compound, symmetry, system, method, IP [eV]
CaPoOSe2, P212121, "(011) surface, from the bulk band edges", ML-hybrid DFT (HSE06), 5.46